| Compound | Method | Remark | Result |
|---|---|---|---|
| monolayer PtS2 on Ni(100) | ML-r2SCAN+rVV10 | - | W_ad (unrelaxed) 2.09 J/m² |
| a-Si29Zr5.1O61.3N4.6 | ML-r2SCAN+rVV10 | a learned potential made the glass | formation energy per atom -2.89 eV atom⁻¹ |